Surrogate-model predictions

Calculations on PdS2(001) [Pbca] with a PbSb2O6(10-12) [P-31m] overlayer with ML-estimated r2SCAN+rVV10 yield a work of separation of 0.42 J m⁻².
Calculations on ScCl3(0001) [R-3] with an AgScO2(0001) [R-3m] overlayer with ML-estimated r2SCAN+rVV10 yield a work of separation of 0.48 J m⁻².
Calculations on I-42d CdGeAs2(101) on Imma Zn2SnO4(001) [spinel (100)] with ML-estimated r2SCAN+rVV10 yield a work of separation of 0.91 J m⁻².
With ML-estimated r2SCAN+rVV10, we obtain for BaTiF6(01-12) [R-3m] with a Hf(10-11) [P6_3/mmc] overlayer (remark: this method failed a lab check: work of separation) a work of separation of 1.75 J m⁻².
Calculations on RuIn3(001) [P4_2/mnm] with a MgTe2(100) [Pa-3] overlayer with ML-estimated r2SCAN+rVV10 yield a work of separation of 1.6 J m⁻².
With ML-estimated r2SCAN+rVV10, we obtain for Bi2GeO5(100) [Cmc2_1] with a TiC(100) [Fm-3m] overlayer (remark: this method failed a lab check: work of separation) a work of separation of 1.27 J m⁻².
With ML-estimated r2SCAN+rVV10, we obtain for PbSe(100) [Fm-3m] with an YGe3(010) [Cmcm] overlayer (remark: this method failed a lab check: work of separation) a work of separation of 1.39 J m⁻².
Calculations on Fm-3m ThN(111) on P-3m1 CaO2H2(0001) with ML-estimated r2SCAN+rVV10 (remark: this method failed a lab check: work of separation) yield a work of separation of 0.73 J m⁻².
Calculations on TiO2(110) [P4_2/mnm] with an Ag2F(01-11) [P-3m1] overlayer with ML-estimated r2SCAN+rVV10 (remark: this method failed a lab check: work of separation) yield a work of separation of 1.52 J m⁻².
Calculations on Fm-3m NbN(100) on I41/amd YPO4(110) with ML-estimated r2SCAN+rVV10 (remark: this method failed a lab check: work of separation) yield a work of separation of 0.92 J m⁻².
Calculations on Fm-3m Co2FeAl(111) on Pm-3m TiIr3(111) with ML-estimated r2SCAN+rVV10 yield a work of separation of 4.12 J m⁻².
With ML-estimated r2SCAN+rVV10, we obtain for the interface between TiAl(101) and Si-ended Ti3SiC2(0001) (312 MAX structure) (remark: this method has passed no lab check, and failed one on pairs that react) a work of separation of 3.85 J m⁻².
Calculations on Ir2Si(010) [Pnma] with a TiTc(110) [Pm-3m] overlayer with ML-estimated r2SCAN+rVV10 yield a work of separation of 5.9 J m⁻².
Calculations on Y3Ge5(001) [Fdd2] with a LaGa2(10-12) [P6/mmm] overlayer with ML-estimated r2SCAN+rVV10 yield a work of separation of 1.88 J m⁻².
Calculations on NiAl(110) [Pm-3m] with a V3B2(201) [P4/mbm] overlayer with ML-estimated r2SCAN+rVV10 yield a work of separation of 4.52 J m⁻².
With ML-estimated r2SCAN+rVV10, we obtain for F-43m GaSb(110) on Fm-3m SrCl2(110) a work of separation of 0.28 J m⁻².
With ML-estimated r2SCAN+rVV10, we obtain for SrGa4(112) [I4/mmm] with a CoGa3(001) [P4_2/mnm] overlayer a work of separation of 2.15 J m⁻².
Calculations on P4/mmm FeNi(001) on Pm-3m Ni3Si(110) with ML-estimated r2SCAN+rVV10 yield a work of separation of 4.91 J m⁻².
With ML-estimated r2SCAN+rVV10, we obtain for Os(0001) on TiSi(210) (FeB structure) (remark: this method has passed no lab check, and failed one on pairs that react) a work of separation of 4.57 J m⁻².
With ML-estimated r2SCAN+rVV10, we obtain for SrMg2Sb2(0001) [P-3m1] with a Na2S(111) [Fm-3m] overlayer a work of separation of 1 J m⁻².
Calculations on Cr(110) on TiSi(001) (FeB structure) with ML-estimated r2SCAN+rVV10 (remark: this method has passed no lab check, and failed one on pairs that react) yield a work of separation of 3.59 J m⁻².
Calculations on I41/amd Sn(100) on I41/amd Mg2NF(101) with ML-estimated r2SCAN+rVV10 (remark: this method failed a lab check: work of separation) yield a work of separation of 0.68 J m⁻².
Calculations on P4/mmm FePt(001) on Ia-3 AgSbF6(110) with ML-estimated r2SCAN+rVV10 (remark: this method failed a lab check: work of separation) yield a work of separation of 1.62 J m⁻².
Calculations on TiO(001) [C2/m] with a Sc5Ge3(0001) [P6_3/mcm] overlayer with ML-estimated r2SCAN+rVV10 yield a work of separation of 2.53 J m⁻².
Calculations on SrCuAs(10-12) [P6_3/mmc] with a SrGeTeO6(11-20) [P312] overlayer with ML-estimated r2SCAN+rVV10 yield a work of separation of 1.93 J m⁻².
Calculations on Pm-3m ScPt3(100) on Pm-3n Cr3Si(100) with ML-estimated r2SCAN+rVV10 yield a work of separation of 4.47 J m⁻².
With ML-estimated r2SCAN+rVV10, we obtain for Cr3C(011) [Pnma] with a Tc(10-11) [P6_3/mmc] overlayer a work of separation of 5.59 J m⁻².
With ML-estimated r2SCAN+rVV10, we obtain for MoO2(001) [P4_2/mnm] with a Nb3Pt(100) [Pm-3n] overlayer a work of separation of 3.88 J m⁻².
Calculations on Ag2BaSnS4(100) [I222] with a Ge2Sb2Te5(0001) [P-3m1] overlayer with ML-estimated r2SCAN+rVV10 yield a work of separation of 0.3 J m⁻².
With ML-estimated r2SCAN+rVV10, we obtain for CuAl2(110) [I4/mcm] with a MgPd(110) [Pm-3m] overlayer a work of separation of 2.56 J m⁻².
With ML-estimated r2SCAN+rVV10, we obtain for Ir(110) [Fm-3m] with a ZrSi2(021) [Cmcm] overlayer a work of separation of 5.02 J m⁻².
Calculations on Mo3Si(100) [Pm-3n] with a MoO2(100) [P4_2/mnm] overlayer with ML-estimated r2SCAN+rVV10 yield a work of separation of 3.1 J m⁻².